Rough figures, taken from calculations and perturbed at random

With approximate HSE06, we obtain for vacancy-assisted N on C sites (with V_C), q = +2 in SiC (F-43m) (3C, unpaired electrons: 1) a migration enthalpy (in all three dimensions) of 4.74 eV.